{"compound": "CaCeNb6O24Y4 (010) surface", "space_group": "P-1", "method": "ML-r²SCAN", "meta-GGA (r2SCAN) adsorption energy for *S [eV]": 0.86}
{"compound": "SrCaCuZn", "space_group": "R3m", "system": "(0001) surface", "method": "ML-r²SCAN", "meta-GGA (r2SCAN) adsorption energy for *H [eV]": -0.59}